Machine-learning estimates, not calculations

Calculations on Nb(110) on VN(001) (rock salt structure) with ML-r²SCAN+rVV10 (remark: this method has passed no lab check, and failed one on pairs that react) yield a work of separation (WoS) of 2.97 J/m2.
With ML-r²SCAN+rVV10, we obtain for the cubic Pd3Sn(100)/cubic ScNiSb(100) interface (remark: this method failed a lab check: work of separation) a work of interfacial separation of 3.25 J/m2.
With ML-r²SCAN+rVV10, we obtain for the rhombohedral RbLaS2(10-11)/cubic tin telluride (111) interface a work of interfacial separation of 0.59 J/m2.
With ML-r²SCAN+rVV10, we obtain for F-43m AlAs(110) on I-42d AgInS2(110) a work of interfacial separation of 1.6 J/m2.
With ML-r²SCAN+rVV10, we obtain for the cubic iron(111)/cubic indium phosphide (111)A interface (remark: this method failed a lab check: work of separation) a work of interfacial separation of 2.93 J/m2.
Calculations on the CuZn(110)/PtCoO2(01−12) (delafossite type) interface with ML-r²SCAN+rVV10 (remark: this method has passed no lab check, and failed one on pairs that react) yield a work of separation (WoS) of 2.33 J/m2.
With ML-r²SCAN+rVV10, we obtain for Pm-3m LaPd3(111) on I4/mmm Pt2Si(101) a work of interfacial separation of 2.74 J/m2.
With ML-r²SCAN+rVV10, we obtain for W(110) on C-ended Ti3AlC(001) (antiperovskite structure) (remark: this method has passed no lab check, and failed one on pairs that react) a work of separation (WoS) of 4.71 J/m2.
With ML-r²SCAN+rVV10, we obtain for the cubic iridium(100)/cubic nickel monoaluminide (111) interface a work of interfacial separation of 4.98 J/m2.
Calculations on the trigonal Co2AlSi2(0001)/hexagonal tantalum diboride (10-12) interface with ML-r²SCAN+rVV10 yield a work of interfacial separation of 3.15 J/m2.
With ML-r²SCAN+rVV10, we obtain for the cubic Co2MnSi(111)/rhombohedral thallium antimony telluride (0001) interface (remark: this method failed a lab check: work of separation) a work of interfacial separation of 1.55 J/m2.
With ML-r²SCAN+rVV10, we obtain for the orthorhombic La3TaO7(001)/antiperovskite Na3OCl(110) interface a work of interfacial separation of 1.02 J/m2.
With ML-r²SCAN+rVV10, we obtain for the cubic strontium titanate (110)/tetragonal Ga2AsP(112) [zincblende (110)] interface a work of interfacial separation of 1.24 J/m2.
Calculations on the trigonal hafnium diselenide (0001)/rhombohedral yttrium iodide (0001) interface with ML-r²SCAN+rVV10 yield a work of interfacial separation of 0.2 J/m2.
Calculations on the gallium(010)/Ti-terminated calcium titanate (010) (orthorhombic perovskite type) interface with ML-r²SCAN+rVV10 (remark: this method failed a lab check: a work of adhesion's change between two substrates) yield a work of separation (WoS) of 0.89 J/m2.
With ML-r²SCAN+rVV10, we obtain for C2/c BiVO4(110) on I41/a CaMoO4(101) a work of interfacial separation of 1.36 J/m2.
Calculations on the cubic lutetium monosulfide (100)/trigonal thulium oxysulfide (0001) interface with ML-r²SCAN+rVV10 (remark: this method failed a lab check: work of separation) yield a work of interfacial separation of 1.96 J/m2.
Calculations on the orthorhombic yttrium monosilicide (001)/rhombohedral RbHoSe2(10-11) interface with ML-r²SCAN+rVV10 (remark: this method failed a lab check: work of separation) yield a work of interfacial separation of 0.79 J/m2.
Calculations on the perovskite calcium stannate (100)/monoclinic zirconium triselenide (001) interface with ML-r²SCAN+rVV10 yield a work of interfacial separation of 0.38 J/m2.
Calculations on the cubic AuZn(110)/cubic Pd16S7(110) interface with ML-r²SCAN+rVV10 yield a work of interfacial separation of 2.67 J/m2.
Calculations on NiAl(110) on PdCoO2(01−12) (delafossite structure) with ML-r²SCAN+rVV10 (remark: this method has passed no lab check, and failed one on pairs that react) yield a work of separation (WoS) of 2.38 J/m2.
With ML-r²SCAN+rVV10, we obtain for the titanium disilicide (010) [Cmcm]/tetragonal barium triselenide (001) interface (remark: this method failed a lab check: work of separation) a work of interfacial separation of 1.95 J/m2.
With ML-r²SCAN+rVV10, we obtain for the tetragonal pentamolybdenum trisilicide (100)/monoclinic zinc tungstate (010) interface (remark: this method failed a lab check: work of separation) a work of interfacial separation of 1.37 J/m2.
With ML-r²SCAN+rVV10, we obtain for the cobalt aluminide (110)/molybdenum disilicide (001) (molybdenum disilicide type) interface (remark: this method has passed no lab check, and failed one on pairs that react) a work of separation (WoS) of 3.83 J/m2.
With ML-r²SCAN+rVV10, we obtain for the vanadium(110)/tantalum monoboride (111) (CrB type) interface (remark: this method has passed no lab check, and failed one on pairs that react) a work of separation (WoS) of 5.21 J/m2.
Calculations on Al(111) on CoSi2(110) (fluorite structure) with ML-r²SCAN+rVV10 (remark: this method has passed no lab check, and failed one on pairs that react) yield a work of separation (WoS) of 2.58 J/m2.
Calculations on the cubic cobalt monosilicide (111)/cubic tin telluride (100) interface with ML-r²SCAN+rVV10 (remark: this method failed a lab check: work of separation) yield a work of interfacial separation of 1.94 J/m2.
With ML-r²SCAN+rVV10, we obtain for the bcc lithium(110)/1:2 ordered perovskite barium magnesium niobate (11-20) interface (remark: this method failed a lab check: work of separation) a work of interfacial separation of 1.36 J/m2.
Calculations on the tetragonal hafnium oxide (101)/orthorhombic indium(I) iodide (001) interface with ML-r²SCAN+rVV10 yield a work of interfacial separation of 0.53 J/m2.
Calculations on the NiAs-type rhodium monotelluride (10-10)/cubic LaPt2(110) interface with ML-r²SCAN+rVV10 yield a work of interfacial separation of 2.09 J/m2.
Calculations on the cubic yttrium monoselenide (100)/tetragonal molybdenum disilicide (001) interface with ML-r²SCAN+rVV10 yield a work of interfacial separation of 1.88 J/m2.
Calculations on the tetragonal barium triselenide (100)/rhombohedral KYS2(10-11) interface with ML-r²SCAN+rVV10 yield a work of interfacial separation of 0.79 J/m2.